Compound; Symmetry; Theory; Result
YBeP; I41md, #109; ML-r²SCAN; magnetic moment 0.000 Bohr magnetons per atom
Sr6FeO8; Fm-3m, #225; ML-r²SCAN+U; elastic modulus c44 51.3 GPa